Ag1 P2 Se6 Y1 [P3̄1c]; ML-r2SCAN meta-GGA; B_0: 20.0 GPa
Dy1 N4 Sc3 [Pm3̄m]; ML-r2SCAN meta-GGA; α_V/3 at room temperature: 9.0 10⁻⁶/K